| formula | symmetry | method | remark | result |
|---|---|---|---|---|
| SrCaAlF7 | P2/c | ML-HSE06 hybrid DFT | - | estimated band gap 9.5 eV |
| Ag2ZrF6 | P42/mnm | ML-GW (G0W0@r²SCAN) | - | estimated band gap 6.0 eV |
| HoGaOs4Pt3 | R-3m | ML-r2SCAN meta-GGA | - | formation energy per atom -0.3 eV per atom |
| amorphous As13Si9Se63Te15 | - | ML-HSE06 hybrid DFT | a learned potential made the glass | estimated band gap excluding tail states 2.0 eV |
| a-SiO2/a-HfO2 heterostructure with a ternary oxide interlayer of 75 cation% Dy and 25 cation% Ta | - | ML-r2SCAN meta-GGA | a learned potential made the glass; this method failed a lab check; the HfO2 is largely crystalline | Vth change -0.27 V |
| Pm-3m SrHg (111) on top of Cm B4C (010) | - | ML-r²SCAN+rVV10 with HSE06 band edges | this method failed a lab check | Φ_Bn 2.3 eV |
| Ca7Ti2V2 | Imm2 | ML-r2SCAN meta-GGA | - | formation energy per atom 0.2 eV per atom |
| Ia-3 La2O3 (110) with a Fm-3m Cu (111) overlayer | - | ML-r²SCAN+rVV10 | this method failed a lab check | separation work 0.9 J m-2 |